Li2ZnGeS4 (space group I-4), Zn on Ge's site | ML-DFT-HSE06 (remark: further charges may be stable) | acceptor level (0/-) below Ec: 2.6 eV
Ga3InN4 (space group Cm), interstitial N | ML-r²SCAN with HSE06 band edges (remark: further charges may be stable) | acceptor level (0/-) below Ec: 0.1 eV
ruthenium silicide (Ru2Si3) (space group Pbcn), boron at the silicon position | ML-r²SCAN with HSE06 band edges (remark: further charges may be stable) | acceptor level (0/-) below Ec: 1.1 eV
Cd2SnSiP4 (space group I-4), silicon monovacancy | ML-r²SCAN with HSE06 band edges (remark: further charges may be stable) | acceptor level (0/-) below Ec: 0.1 eV
cadmium iron telluride (Cd4Fe6Te13) (space group I-43m), cadmium-on-iron antisite defect | ML-r²SCAN with HSE06 band edges (remark: further charges may be stable) | acceptor level (0/-) below Ec: 0.7 eV
Zr2N2Se (space group P63/mmc), tellurium at the selenium position | ML-r²SCAN with HSE06 band edges (remark: further charges may be stable) | acceptor level (0/-) below Ec: 0.0 eV
SiO2 (space group I-42d), arsenic at the oxygen position | ML-r²SCAN with HSE06 band edges (remark: further charges may be stable) | acceptor level (0/-) below Ec: 2.9 eV
PmP2O6Br (space group C2/m), indium at the promethium position | ML-r²SCAN+rVV10 with HSE06 band edges (remark: further charges may be stable; 4f levels left out) | acceptor level (0/-) below Ec: 2.0 eV